Neural-network predictions for known or invented materials

## MgTi2O2(PO4)2 (P21/c)
ML-r2SCAN results
shear modulus: 66 GPa